Estimated by a model fitted to DFT

4H-SiC in P63mc, nearest-neighbour configuration of the C vacancy and a single Si atom replacing C by estimated HSE06 (remark: shallow levels aren't counted) -> ε(-1/-2) above the valence band maximum 2.74 eV
α-Al2O3, Ti on the Al sublattice paired with the Na interstitial at nearest-neighbour distance by ML-HSE06 (remark: shallow levels aren't counted) -> transition level above valence band (+2/+1) 3.59 eV
alpha-Ge, nearest-neighbor pair of a Ge vacancy and Bi at a Ge site by surrogate HSE06 (remark: shallow levels aren't counted) -> thermodynamic charge transition level (-2/-3) from the valence band 0.6 eV
monoclinic ZrO2, nearest-neighbor pair of a Cl atom at an interstitial site and a C_O substitution by ML-HSE06 (remark: shallow levels aren't counted) -> ε(+3/+1) − E_V 2.82 eV